Neither calculated nor measured, every value below is a machine-learned model's estimate of what the named method would find. Some random noise has been added.

The pair binding strength (energy by which the neutral pair lies below its separate neutral constituents) for a defect pair in monolayer MoSe2 with substitutional Al on the Mo site next to one F atom in place of a host Se atom, according to ML-predicted HSE06, is 2.15 eV.
ML-predicted HSE06 puts the pair dissociation energy (energy needed to split the neutral pair into isolated neutral defects) for Al at an interstitial site and Se on the O sublattice side by side in CeO2 at -0.05 eV.
For a layer of Au(001) on a substrate of Nb2C(01-12) (anti-CdI2 structure) with 1.1e15 atoms/cm² of C sandwiched between them (remark: not checked against measurements), we find the ML-predicted r2SCAN film-substrate work of separation (including relaxation, with the impurity remaining on the surface where it is more stable) to be 1.0 J/m².
According to ML-predicted r2SCAN, the interfacial work of separation (both surfaces relaxed, impurity retained by the one that binds it more strongly) for Sn(100) on Ga2O3(100) (β-gallia structure) with N at 8.1 atoms per nm² where the two meet (remark: not checked against measurements) equals 0.4 J/m2.
For an interstitial Li atom with Ti on the Hf sublattice as its nearest neighbour in polar orthorhombic HfO2, ML-predicted HSE06 gives the complex binding energy (sum of the two neutral formation energies minus that of the neutral pair) as about 1.4 eV.
